Approximate values: calculated results with some random noise added.

The predicted band offset CBM(Bi4Si3O12) − CBM(SiO2) for I-43d Bi4Si3O12(100) on P41212 SiO2(001), using approximate r2SCAN+rVV10 with HSE06 band edges, is -1.00 eV.
According to approximate HSE06, the binding energy of the complex (> 0 is attractive) for neutral defects for a defect pair of B replacing Si and antisite C on the Si sublattice (BSi–CSi) in 4H-SiC equals 0.74 eV.
Modelling the In0.5Al0.5As/In0.5Ga0.5As(001) heterojunction with an interfacial Cu interstitial (1.44 × 10¹⁴ atoms per square centimeter) with approximate HSE06, one finds that the dopant energy in bulk In0.5Al0.5As relative to bulk In0.5Ga0.5As is 0.09 eV.
Checked the approximate HSE06 binding energy of the complex (> 0 is attractive) for neutral defects for a defect pair of B replacing Ga and Se replacing As (BGa–SeAs) in GaAs and got about -0.83 eV.
With the approximate dielectric-dependent hybrid+SOC functional, the band offset CBM(La0.5Y0.5Sc0.75In0.25O3) − CBM(LaScO3) for the interface of LaScO3 with La0.5Y0.5Sc0.75In0.25O3, coherently strained to (001)-oriented LaScO3 (remark: this method failed a lab check: barrier for electrons) works out to 0.28 eV.
Entry for a defect pair of Y replacing Zr and H at an interstitial site (Y_Zr–H_i) in monoclinic ZrO2 (remark: the host may rearrange around Y_Zr(+1)): approximate HSE06 binding energy of the complex (> 0 is attractive) for Fermi level at the host's own trapped hole's level = about -0.07 eV.
Approximate HSE06 binding energy of the complex (> 0 is attractive) for Fermi level at the host's own trapped hole's level for a defect pair of Sn replacing Ga and a missing O atom (SnGa–VO) in monoclinic Ga2O3 (remark: Sn_Ga–v_O(+3) has rearranged away from the named sites): about -0.96 eV.
For a system consisting of the interface of SrZrO3 with BaxPb1−xTiO3 (x = 0.5), coherently strained to (001)-oriented YInO3, the approximate dielectric-dependent hybrid+SOC band offset VBM(SrZrO3) − VBM(Ba0.5Pb0.5TiO3) is about -1.4 eV.
For a defect pair of Li replacing Ga and Si replacing Ga (LiGa–SiGa) in beta-Ga2O3 (C2/m), the binding energy of the complex (> 0 is attractive) for Li_Ga^{0} + Si_Ga^{1+} → (Li_Ga-Si_Ga)^{1+} at the approximate PBE0 level of theory is 0.92 eV.
The predicted metastable double donor level (1+/2+) above E_v for a defect pair of Sr replacing Hf and Sr replacing Hf (SrHf–SrHf) in polar orthorhombic HfO2 (Pca21) (remark: the host may rearrange around Sr_Hf–Sr_Hf(+2)), using approximate r2SCAN, is 0.20 eV.
Note on a vacancy of Al next to a vacancy of As in zinc-blende AlAs (F-43m) (remark: v_Al can rearrange into a lower defect): binding energy of the complex (> 0 is attractive) for neutral defects with approximate HSE06 is about 3.3 eV.
What does approximate HSE06 give for the binding energy of the complex (> 0 is attractive) for neutral defects of a defect pair of Zr replacing Si and Na at an interstitial site (Zr_Si–Na_i) in low quartz (SiO2)? about 0.96 eV.
